Surrogate-model predictions

At the estimated HSE06 level, the Ga_Ge-Na_i complex in quartz-type GeO2 shows a binding energy (positive if they attract) (Fermi level at the conduction band's bottom) of 0.14 eV.

According to surrogate HSE06, Li on Ga's site next to interstitial N in wurtzite GaN has a pair binding energy for a Fermi level at mid-gap of 2.26 eV.

At the surrogate HSE06 level, the O_Si-Na_i pair in diamond cubic Si shows an energy lowering upon pairing, O_Si(-1) + Na_i(+1) → O_Si–Na_i(0) of 1.33 eV.

According to ML-HSE06, Fe on Al's site next to Mg on Al's site in wurtzite AlN has a pair binding energy (Fe_Al(+1) + Mg_Al(0) → Fe_Al–Mg_Al(+1)) of 0.25 eV.

According to ML-HSE06, an extra Ni atom between lattice sites and the N_i defect on neighbouring sites in bulk 2H-MoS2 has an energy released by the reaction N_i(0) + Ni_i(+1) → N_i–Ni_i(+1) of 0.61 eV.

At the ML-HSE06 level, germanium on the carbon site paired with substitutional zinc on the carbon sublattice in C in Fd-3m shows a fixed-charge binding energy (q = 0) of 1.96 eV.

At the surrogate HSE06 level, the nearest-neighbour pair of H at an interstitial site and the Ti-on-Hf substitution in monoclinic HfO2 shows a pair binding energy for a Fermi level at the host's own trapped hole's level of 0 eV.

At the surrogate HSE06 level, the C_Sn-Re_Sn complex in litharge-type SnO shows a complex binding energy for total charge +3 of 0.63 eV.

According to surrogate HSE06, Be on Hf's site next to Te on O's site in Hf0.5Zr0.5O2 in hafnia's polar orthorhombic form, with Hf and Zr in alternate (001) planes has a binding energy (positive if they attract) (between neutral defects) of 4.48 eV.

At the surrogate HSE06 level, the nearest-neighbour configuration of a vacant Si site and the Lu_Si substitutional defect in alpha-quartz SiO2 in P3221 shows a pair binding energy for a Fermi level at the conduction band's bottom of -1.03 eV.

At the ML-predicted HSE06 level, Zn occupying one B site directly beside O on the N sublattice in bulk hexagonal BN shows a binding energy (positive if they attract) (O_N(+1) + Zn_B(-1) → O_N–Zn_B(0)) of 2.79 eV.

At the ML-estimated HSE06 level, a complex of a Zr vacancy and a F interstitial in monoclinic ZrO2 shows a complex binding energy for total charge -5 of 0.09 eV.

At the estimated HSE06 level, a complex of aluminum substituting for yttrium and interstitial iron in bixbyite Y2O3 shows a complex binding energy for total charge -2 of 0.7 eV.

According to estimated HSE06, N at an interstitial site as a nearest neighbour of a single I atom replacing Te in zinc-blende CdTe has an energy gain upon I_Te(+1) + N_i(0) → I_Te–N_i(+1) of 0.23 eV.

According to estimated HSE06, the 1NN complex of Ti on the W sublattice with a single Sc atom replacing W in bulk 2H-WSe2 has a binding energy, neutral complex from neutral partners of 0.63 eV.

According to ML-HSE06, the 1NN complex of the Fe_B substitutional defect with a single Sn atom replacing B in zinc-blende BAs has a pair binding energy (Fe_B(-1) + Sn_B(+1) → Fe_B–Sn_B(0)) of 0.39 eV.

At the ML-estimated HSE06 level, O on As's site next to Sr on Ga's site in zinc-blende GaAs in F-43m shows a neutral complex dissociation energy of 2.67 eV.

According to ML-predicted HSE06, the nearest-neighbour pair of the In_Ga substitutional defect and the Mo-on-Ga substitution in β-Ga2O3 in C2/m has a fixed-charge binding energy (q = +1) of -0.01 eV.

At the ML-predicted HSE06 level, the 1NN complex of one Cr atom in an interstitial position with the Lu-on-Ce substitution in fluorite CeO2 shows a charge-conserving binding energy for Lu_Ce(-1) + Cr_i(+1) → Lu_Ce–Cr_i(0) of 0.68 eV.

According to surrogate HSE06, a nearest-neighbor pair of interstitial N and a F_i interstitial in zinc-blende GaSb has an association energy for F_i(-1) + N_i(+1) → F_i–N_i(0) of 0.78 eV.

According to ML-predicted HSE06, interstitial Na immediately neighbouring Ag occupying one Ga site in zinc-blende GaP has a binding energy of the pair in charge state 0 of 0.62 eV.

According to estimated HSE06, Be at an interstitial site in the first coordination shell of substitutional I on the Ge site in germanium has a Fermi-level-dependent binding energy at the valence band's top of -0.05 eV.

At the ML-estimated HSE06 level, substitutional sulfur on the oxygen sublattice next to a Ti_Hf substitution in HfSiO4 in I41/amd shows a binding energy with the Fermi level at the valence band's top of 1.01 eV.

At the estimated HSE06 level, Ag on Al's site next to Fe on Al's site in α-Al2O3 in R-3c shows a E_B (neutral) of 0.79 eV.